compound; space group; functional; result
AgRu3Ca3; Cmcm, orthorhombic; ML-r²SCAN; minimum unscreened plasma frequency 1.59 eV
Sb2S2Se; R3m, rhombohedral; ML-r2SCAN+rVV10 and r2SCAN; effective d33 along the optimum direction 41.5 pC/N
IrRhAcP2; C2/m, monoclinic; ML-r²SCAN; lowest plasmon frequency 16.3 eV
Y8Zr4Zn3Ag9; I-4m2; ML-r²SCAN; elastic constant C12 61 GPa